# Learned estimates of DFT results for known or invented materials

Compound; Space group; System; Method; Remark; Result
Mg (0001)–CaF2 (111) interface; -; -; ML-r2SCAN+rVV10; this method failed a lab check; interfacial cleavage energy 0.3 J m-2
NaPaO3; R3c, No. 161; -; ML-HSE06 hybrid DFT; -; shear modulus of elasticity 48 GPa
amorphous GeTeS (atomic ratio Ge:Te:S = 55:18:27); -; -; ML-r2SCAN meta-GGA; a learned potential made the glass; DC dielectric constant 24
GaAs1−xPx (x = 0.625)/InxGa1−xP (x = 0.375) heterojunction, strained to In0.5Al0.5As (001); -; -; ML-HSE06 + spin-orbit coupling; this method failed a lab check; conduction band offset E_c(In0.375Ga0.625P) − E_c(GaAs0.375P0.625) 0.1 eV
MgFe2(AsO4)2; P1; neutral O vacancy, O-rich; ML-r2SCAN+U; -; energy of formation 2.3 eV
KRu2P9; P1, No. 1; -; ML-HSE06 hybrid DFT; -; heat of formation -0.5 eV atom⁻¹
Fd-3m Lu2Sn2O7(110) on I-42d ZnCN2(110); -; -; ML-r2SCAN+rVV10; this method failed a lab check; work of separation (WoS) 0.9 J m-2
Tl2TiBr2Cl4; C2/m, No. 12; (131) face; ML-r2SCAN+rVV10; -; γ_surf 0.2 J m-2
Nb; Im-3m; (110) surface; ML-r2SCAN meta-GGA; -; H adsorption energy (r2SCAN) -1.0 eV
SrCoTaO5; C2/c, No. 15; -; ML-r2SCAN+U and HSE06; -; static dielectric constant ε_0 34
monolayer ZrNCl on an As (0001) electrode; -; -; ML-r2SCAN+rVV10 with HSE06 band edges; this method failed a lab check; electron barrier height 0.2 eV
HfCoPt6; P4/mmm; -; ML-r2SCAN meta-GGA; -; bare plasma frequency ω_pl 4.0 eV
Ag2Al2SeS3; C2, No. 5; Sr at the Ag position; ML-HSE06 hybrid DFT; further charges may be stable; (0/+1) donor level above the valence band 2.9 eV
Pd2N; Pnma, No. 62; (010) face; ML-r2SCAN meta-GGA; -; vacuum work function 4.9 eV
AuInS2; R-3m, No. 166; Ca at the Au position; ML-r2SCAN+rVV10 with HSE06 band edges; further charges may be stable; (−1/0) acceptor level above the valence band 1.7 eV
BaMgB4F16; I-42m; at 300 K; ML-r2SCAN meta-GGA; -; isotopically pure lattice thermal conductivity 0.9 W/m-K